Machine-learning estimates, not calculations

2H-MoS2 in P63/mmc, vacancy of Mo next to interstitial Ni by surrogate HSE06 → binding energy of the complex for (Va_Mo–Ni_i) (q = -1) from Va_Mo (q = -1) + Ni_i (q = 0) (positive if bound) 1.87 eV
m-ZrO2, vacant zirconium site next to nitrogen replacing oxygen by ML-predicted HSE06 → binding energy of the complex for (N_O–Va_Zr) (q = +3) from N_O (q = +3) + Va_Zr (q = 0) (positive if bound) 5.71 eV
GaN, iron interstitial next to fluorine replacing nitrogen by ML-HSE06 → binding energy of the complex for (F_N–Fe_i) (q = +4) from F_N (q = +2) + Fe_i (q = +2) (positive if bound) -1.85 eV
rutile TiO2, interstitial oxygen next to indium replacing titanium by ML-estimated HSE06 → binding energy of the complex for (In_Ti–O_i) (q = +2) from In_Ti (q = 0) + O_i (q = +2) (positive if bound) 0.27 eV
cubic ZnS, nickel interstitial next to a vacant zinc site by estimated HSE06 (remark: shallow levels aren't counted) → transition level ε(2+/0) measured down from the CBM 3.12 eV
InGaZnO4 in P2/m, Ba on In's site next to a vacancy of Ga, an ordered alloy by ML-predicted HSE06 → binding energy of the complex for (Ba_In–Va_Ga) (q = -4) from Ba_In (q = -1) + Va_Ga (q = -3) (positive if bound) -0.57 eV
BN in F-43m, cubic, vacant nitrogen site next to iron replacing boron by ML-estimated HSE06 (remark: shallow levels aren't counted) → transition level ε(0/-) measured from the VBM 4.11 eV
AlN, tin replacing aluminum next to beryllium replacing aluminum by surrogate HSE06 (remark: shallow levels aren't counted) → transition level ε(+/0) measured from the VBM 0.46 eV
HfO2 in Pca21, As on Hf's site next to Ti on Hf's site by estimated HSE06 → binding energy of the complex for (As_Hf–Ti_Hf) (q = -2) from As_Hf (q = -1) + Ti_Hf (q = -1) (positive if bound) 0.09 eV
Si2N2O in Cmc2_1, orthorhombic, potassium interstitial next to barium replacing silicon by surrogate HSE06 → binding energy of the complex for (Ba_Si–K_i) (q = +1) from Ba_Si (q = 0) + K_i (q = +1) (positive if bound) 1.02 eV
Al2O3 in C2/m, As migration by the interstitial mechanism, θ-phase, charge 0 by surrogate r2SCAN → migration barrier 0.24 eV
ZnO, nickel interstitial next to strontium replacing zinc by estimated HSE06 (remark: shallow levels aren't counted) → transition level ε(2+/+) measured down from the CBM 1.58 eV